Machine-learning estimates for real and hypothetical materials (not first-principles results)

| Crystal | Functional | Result |
|---|---|---|
| Cmcm AgCuS(110) on F-43m ZrCoBi(100) | ML-r2SCAN+rVV10 with HSE06 band edges | VBO (AgCuS relative to ZrCoBi) -0.04 eV |
| Fm-3m LiCl(100) on I41/a SrZnF4(001) | ML-r2SCAN+rVV10 with HSE06 band edges | VBO (LiCl relative to SrZnF₄) 2.25 eV |